# A fitted model's guesses for materials that may not exist

Co<sub>2</sub>ZnSiTe<sub>2</sub>Se<sub>2</sub> [No. 5], Bi<sub>Si</sub>
functional: an ML model of the study of a defect (r2SCAN, against HSE06's band edges)
remark: further charges may be stable
formation energy of the defect with the Fermi level at mid-gap, under growth conditions that favour it: 1.43 eV

SiGe7Pd9Se25 [P32], interstitial H
functional: an ML model of the study of a defect (r2SCAN+rVV10, against HSE06's band edges)
remark: further charges may be stable
formation energy of the defect with the Fermi level at mid-gap, under growth conditions that favour it: 1.09 eV

MgRh<sub>2</sub>S<sub>4</sub> [No. 227], Mg<sub>Rh</sub>, in the growth that favours it most
functional: ML-r2SCAN with HSE06 band edges
remark: further charges may be stable
formation energy (E<sub>F</sub> = E<sub>g</sub>/2): 0.56 eV

Sr<sub>2</sub>CuO<sub>2</sub>Br [No. 166], Ce<sub>Sr</sub>, in the growth that favours it most
functional: ML-r2SCAN with HSE06 band edges
remark: further charges may be stable
formation energy (E<sub>F</sub> = E<sub>g</sub>/2): 2.52 eV

CsAc(SO4)2 [P21/m], Cs vacancy, in the growth that favours it most
functional: ML-r2SCAN with HSE06 band edges
remark: further charges may be stable
formation energy (E<sub>F</sub> = E<sub>g</sub>/2): -0.80 eV

BeLu<sub>2</sub>O<sub>4</sub> [No. 62], v<sub>O</sub>
functional: an ML model of the study of a defect (r2SCAN, against HSE06's band edges)
remark: further charges may be stable
formation energy of the defect with the Fermi level at mid-gap, under growth conditions that favour it: 0.06 eV

BaSr3O4 [Pm-3m], Li on Sr's site
functional: an ML model of the study of a defect (r2SCAN, against HSE06's band edges, with one trapped carrier's self-interaction removed)
remark: further charges may be stable
formation energy of the defect with the Fermi level at mid-gap, under growth conditions that favour it: 0.21 eV

RbNaTe [Pnma], Fe on Te's site, in the growth that favours it most
functional: ML-r2SCAN+rVV10 with HSE06 band edges
remark: further charges may be stable
formation energy (E<sub>F</sub> = E<sub>g</sub>/2): 2.06 eV

Sr<sub>3</sub>GeP<sub>4</sub>N<sub>10</sub> [No. 12], N<sub>Ge</sub>, in the growth that favours it most
functional: ML-r2SCAN with HSE06 band edges
remark: further charges may be stable
formation energy (E<sub>F</sub> = E<sub>g</sub>/2): 6.07 eV

Ca<sub>2</sub>SiO<sub>4</sub> (dicalcium silicate) [No. 139], F<sub>i</sub>
functional: an ML model of the study of a defect (r2SCAN, against HSE06's band edges)
remark: further charges may be stable
formation energy of the defect with the Fermi level at mid-gap, under growth conditions that favour it: 2.38 eV

Cu<sub>2</sub>ZnZrS<sub>4</sub> [No. 121], P<sub>S</sub>, in the growth that favours it most
functional: ML-r2SCAN with HSE06 band edges
remark: further charges may be stable
formation energy (E<sub>F</sub> = E<sub>g</sub>/2): 1.45 eV

CdGeAsP [No. 24], Li<sub>Cd</sub>, in the growth that favours it most
functional: ML-r2SCAN with HSE06 band edges
remark: further charges may be stable
formation energy (E<sub>F</sub> = E<sub>g</sub>/2): 0.41 eV

NaCaSiO<sub>3</sub>(OH) [No. 4], Al<sub>Ca</sub>, in the growth that favours it most
functional: ML-r2SCAN with HSE06 band edges
remark: further charges may be stable
formation energy (E<sub>F</sub> = E<sub>g</sub>/2): 2.66 eV

Rb<sub>2</sub>SnAs<sub>2</sub>O<sub>6</sub> [No. 166], v<sub>O</sub>
functional: an ML model of the study of a defect (r2SCAN, against HSE06's band edges)
remark: further charges may be stable
formation energy of the defect with the Fermi level at mid-gap, under growth conditions that favour it: 1.35 eV

TaON (tantalum oxynitride) [No. 14], Ti<sub>Ta</sub>, in the growth that favours it most
functional: ML-r2SCAN with HSE06 band edges
remark: further charges may be stable
formation energy (E<sub>F</sub> = E<sub>g</sub>/2): 1.52 eV

BiTaO<sub>4</sub> (bismuth tantalate) [No. 52], H<sub>i</sub>, in the growth that favours it most
functional: ML-r2SCAN with HSE06 band edges
remark: further charges may be stable
formation energy (E<sub>F</sub> = E<sub>g</sub>/2): 0.18 eV